Neural-network predictions

With ML-r²SCAN, we obtain for a Zr5Si3 contact on InGaAs2(110) an interfacial energy γ of 0.21 J/m^2.
Calculations on tetragonal Co3Cu2Pt in P4/mmm, #123 with ML-r²SCAN yield a bare plasma frequency ωpl of 6.23 eV.
Calculations on Li2CaSiO4 in P21212 with ML-r2SCAN, quasi-harmonic to first order yield an average linear CTE at room temperature (r2SCAN) of 13.4 ppm/°C.
With ML-r2SCAN+rVV10 with HSE06 band edges, we obtain for Cu3Au(111) on Sr-ended SrSnO3(010) (orthorhombic perovskite structure) a Schottky barrier to the conduction band of 0.77 eV.
Calculations on a TaB2 contact on 4H-SiC(000-1) with ML-r2SCAN with HSE06 band edges (remark: this method failed a lab check) yield a Schottky barrier to the conduction band of 0.34 eV.
With ML-DD-r2SCANH, we obtain for cubic CaPdNd in F-43m, #216 (remark: 4f levels left out) a predicted band gap of 0.14 eV.
With ML-r2SCAN+rVV10, we obtain for β-Ta2N(0001) covered by orthorhombic Mg2SiO4(100) (remark: this method failed a lab check) a W_sep of 1.91 J/m^2.
With ML-r2SCAN+rVV10, we obtain for the (10-2) surface of monoclinic InSc3Te6 in P21/m, #11 an E_vac − E_VBM of 5.17 eV.